None of the values below was calculated or measured; each is a machine-learned estimate of what the named method would yield. Some random noise has been added.

For WSi2(001) (molybdenum disilicide structure) covered first with a sheet density of 1.3e15 Cl atoms per cm² and then with Ag(111) (remark: not checked against measurements), estimated r2SCAN gives the relaxed work of separation (impurity left on the energetically preferred surface) as about 1.4 J/m2.
Turning to a complex of one vacancy and one Be on adjoining lattice sites in silicon after capturing one H atom in an interstitial position (remark: all defects neutral), the estimated HSE06 binding energy of the added interstitial amounts to about 2.8 eV.
According to estimated r2SCAN, the segregation energy per atom (most stable interface position minus a position inside the semiconductor) for Bi at a site normally held by Si at the Ta2Si (CuAl2 type)/Si(001) interface (remark: an idealized interface) equals -0.8 eV.
The estimated HSE06 result for the defect binding energy (pair and separate parts all uncharged, positive means bound) of one Br atom in place of a host As atom adjacent to Zr at a site normally held by In in InGaAs2 (P-4m2) is 0.01 eV.
For a substitutional N atom at the SiGe(110) face beneath a layer of YGa2 (remark: an idealized interface), the interface segregation energy (lowest-energy interface site minus semiconductor bulk site) expected from estimated r2SCAN is -2.82 eV.
If estimated r2SCAN is used for CuAu(101) on rock salt-type TaC(001) with an amount of H equivalent to 2/3 ML between them (remark: not checked against measurements), the resulting relaxed separation work (lower of the values for leaving the impurity on the film or on the substrate) is 0.7 J/m².
